Machine-learning estimates for materials that may not exist (not calculations):

tetragonal intermetallic Ti2RePt3 (#123) | ML-DFT-r2SCAN | DOS at the Fermi level: 0.561 per eV per atom